crystal  symmetry  functional  result
strontium oxide (100) (Fm-3m) on top of silica (110) (I-42d)  -  ML-r2SCAN+rVV10  interface dipole -4.22 eV
HfPd4Al3  R-3m  ML-DFT (r2SCAN)  absorption of a small sphere in water (700 to 1350 nm) 6.18 μm²/μm³